However they are worded, all statements below give machine-learned estimates of the named method's results, not calculations or measurements. Some random noise has been added.

With ML-estimated hybrid DFT (HSE06), the complex binding energy for neutral pair from neutral constituents (positive = bound) for the Mn_Si–Y_Si complex in zinc-blende SiGe (an ordered alloy) is about 1.12 eV.
This section concerns MoC(101̄0) coated with RuAl(110), with B impurities at 4.1e14 cm⁻² at the boundary (remark: not checked against measurements), whose film-substrate work of separation (including relaxation, with the impurity remaining on the surface where it is more stable) in ML-estimated DFT (r2SCAN) is 3.4 J m⁻².
System: Ge occupying one Si site at the LaH₂ (relaxed from COD 1538926)/Si(111) interface (remark: an idealized interface); functional: ML-estimated DFT (r2SCAN); solute segregation energy (energy with the dopant at its preferred interface site less that with it in the semiconductor): about -0.23 eV.
Our ML-estimated DFT (r2SCAN) estimate of the relaxed work of adhesion for a film of RuAl(110) on baddeleyite-type HfO₂(111) with Al at a dose of 8.2e14 cm^-2 at the interface (remark: not checked against measurements) is about 1.5 J m⁻².
We report the ML-estimated hybrid DFT (HSE06) binding energy (positive if they attract) (between neutral defects) for a substitutional silicon impurity at the zirconium site complexed with a substitutional cobalt impurity at the zirconium site in HZO (HfZrO4) (Pc, an ordered alloy) as about 0.75 eV.
In this work, the impurity-modified work of separation for the Ru(0001)/Ti-terminated PbTiO₃(100) boundary decorated with 2.3 atoms of C per square nanometre (remark: this method failed a lab check: a work of adhesion's change between two substrates) at the ML-estimated r2SCAN+rVV10 level is about 1.70 J m⁻².
Within ML-estimated DFT (r2SCAN), the relaxed work of separation (cost per unit area of detaching the film, with the impurity on the more favourable face) for a film of Ag(111) on IrO₂(110) with 0.17 ML of P at the interface (remark: not checked against measurements) comes to 0.91 J m⁻².
Method: ML-estimated r2SCAN+rVV10; property: interfacial work of separation (both surfaces relaxed, impurity retained by the one that binds it more strongly); structure: the W(110)/TiSi-terminated Ti₅Si₃(101̄1) interface after the addition of 3.3e14 B atoms per square centimetre (remark: this method has passed no lab check, and failed one on pairs that react); value: about 4.63 J m⁻².
Q: What is the ML-estimated r2SCAN+rVV10 work of separation (relaxed separated slabs minus the joined interface, per unit area, with the impurity on its preferred side) for the interface between Ni(001) and TiO2-terminated SrTiO₃(001) containing an amount of F equivalent to 1/2 ML (remark: this method failed a lab check: a work of adhesion's change between two substrates)? A: about 1.23 J m⁻².
This section concerns a vacancy decorated with three Sn on adjacent substitutional sites in diamond-cubic Ge (Fd-3m) with one Cr atom in an interstitial position attached, whose capture energy (drop in energy on adding one neutral interstitial to the neutral cluster) in ML-estimated hybrid DFT (HSE06) is about 2.42 eV.
For an overlayer of Nb(110) on Ta-terminated tungsten carbide-type TaN(0001) with an amount of Cl equivalent to 1/2 ML at the buried interface (remark: not checked against measurements), the relaxed work of adhesion expected from ML-estimated DFT (r2SCAN) is 0.55 J m⁻².
With exchange and correlation described by ML-estimated hybrid DFT (HSE06), the association energy (neutral defects, positive = bound) for a nearest-neighbor F_Ge–Oᵢ pair in zinc-blende SiGe (compositionally ordered alloy) is 2.82 eV.
The ML-estimated hybrid DFT (HSE06) association energy (neutral defects, positive = bound) for an In substitutional on Ge complexed with a Te substitutional on O (In_Ge–Te_O) in α-quartz germanium dioxide (P3_121) is 1.8 eV.
Our ML-estimated DFT (r2SCAN) estimate of the relaxed adhesion energy (work per area to split the interface, minimized over which surface keeps the impurity) for Pb(001) on YF₃(001) with 2.3 Zr atoms per square nanometre between them (remark: not checked against measurements) is 0.6 J m⁻².
ML-estimated hybrid DFT (HSE06) | F on a lattice site next to F on a lattice site in diamond-cubic germanium (Fd3̄m) | association energy (neutral pair from neutral constituents, > 0 is attractive) | 2.11 eV
